These calculated values have been blurred a little, so none is exact.

In this work, the conduction band lineup (BN measured from PdSe₂) for a bilayer with BN on top of PdSe₂ at the approximate r2SCAN+rVV10 with HSE06 band edges level is 2.4 eV.
Q: What is the approximate r2SCAN+rVV10 with HSE06 band edges conduction band lineup (HfSe₂ measured from MoSe₂) for HfSe2 on MoSe2? A: about -0.84 eV.
The approximate r2SCAN+rVV10 with HSE06 band edges functional places the conduction band lineup (PtSe₂ measured from ZrSe₃) for a bilayer with PtSe₂ on top of ZrSe₃ at 0.50 eV.
[approximate r2SCAN+rVV10 with HSE06 band edges] The conduction band lineup (MgBr₂ measured from PtTe₂) for a bilayer with MgBr₂ on top of PtTe₂ is about 1.5 eV.
In approximate r2SCAN+rVV10 with HSE06 band edges, the conduction band lineup (MoTeSe measured from WS₂) associated with a bilayer with MoTeSe on top of WS₂ is about -0.2 eV.
Result for a bilayer with PtSeTe on top of PtSeS, approximate r2SCAN+rVV10 with HSE06 band edges level, conduction band lineup (PtSeTe measured from PtSeS): about 0.6 eV.
Applied to PtSeS on PtTeSe, approximate r2SCAN+rVV10 with HSE06 band edges gives the conduction band lineup (PtSeS measured from PtTeSe) as about -0.22 eV.
